| Formula | Space group | Functional | Static dielectric constant |
|---|---|---|---|
| Sr6Sc2Al4S15 | C2 | ML-r2SCAN meta-GGA | 13.9 |
| PbSnO4 | I41/a | ML-r²SCANh | 20.9 |
| orthorhombic Mn7SiO16 | Cmmm | ML-r²SCAN and HSE06 | 19.5 |
| triclinic NiCaK2As2O8 | P-1 | ML-r²SCAN+U and HSE06 | 8.1 |
| Sr5Tb4Lu6O20 | Pnma | ML-r²SCAN+U, with HSE06's ε∞ | 17.6 |
| Cs2K4Zr3Cl6F12 | P21/m | ML-r2SCAN meta-GGA | 7.0 |
| monoclinic InYGeS4 | P21 | ML-r²SCAN and r²SCAN+rVV10 | 18.4 |
| tetragonal ZnAg2SiSe4 | I-4 | ML-r2SCAN meta-GGA | 9.7 |
| tetragonal Na2Fr3F5 | I4/mmm | ML-r2SCAN meta-GGA | 8.6 |
| orthorhombic WSc2O6 | Pca21 | ML-DFT (PBEsol) | 27.7 |
| BeMgTe2 | P3m1 | ML-r²SCAN and r²SCAN+rVV10 | 8.4 |
| Al2SiO4F2 | P42/mnm | ML-r²SCAN and PBEsol+U | 6.8 |
| orthorhombic CrAsO3 | Pnma | ML-r²SCAN+U | 19.8 |
| monoclinic Y26La4Te2SN32 | C2 | ML-r2SCAN meta-GGA | 48.6 |
| trigonal Cu2Al2Ti3SiO13 | P-3 | ML-r2SCAN meta-GGA | 18.7 |
| tetragonal ZnNa2GeO4 | I-4 | ML-r2SCAN meta-GGA | 6.48 |
| cubic GaO | F-43m | ML-r2SCAN meta-GGA | 8.1 |
| SrMgIn2O5 | C2/m | ML-r²SCAN+U and HSE06 | 17.4 |
| triclinic PbIn2Mg7La7Rb7Cl46 | P-1 | ML-r²SCAN and r²SCAN+rVV10 | 9.3 |
| LiCu3NiO5 | P21 | ML-r²SCAN+U | 14.1 |
| monoclinic Rb3NpO4(OH)2·2H2O | P21/c | ML-r2SCAN meta-GGA | 7.3 |
| tetragonal Cr2SeO6 | P42/mnm | ML-r²SCAN+U and HSE06 | 11.3 |
| rhombohedral Na8SF6 | R-3 | ML-r2SCAN meta-GGA | 6.7 |
| orthorhombic CoMn3Si2O9 | Pccn | ML-r²SCAN+U, with HSE06's ε∞ | 9.5 |